Estimates, from a fitted model

Columns: ML-estimated lattice parameter c [ångströms]; ML-estimated thermal expansion coefficient [10⁻⁶/K]; ML-estimated thermal conductivity κ [W/(cm K)]; ML-estimated isotropic shear modulus [GPa]
Ta5Se4 (space group I4/m) | 3.33 10.4 0.052 51
Eu$_{3}$HfBi$_{5}$ (space group P6$_{3}$/mcm, #193) | 6.3 16.3 0.0438 21
GeAsTe$_{3}$ (space group R-3, #148) | 22.8 15.2 0.0083 16
Pr$_{26}$Ru$_{8}$Pd$_{9}$ (space group P4/mbm, #127) | 8.3 13.2 0.0187 18
K$_{3}$EuSi$_{2}$O$_{7}$ (space group P6$_{3}$/mcm, #193) | 9.9 12.0 0.0277 34
ScAl2Pd5 (space group I4/mmm) | 13.6 13.2 0.372 63
Na$_{2}$CoN$_{2}$ (space group P-3m1, #164) | 8.2 24.7 0.0489 25
Zr1.98Ti0.02Se0.98S3.02 (space group P-3m1) | 6.4 13.4 0.055 26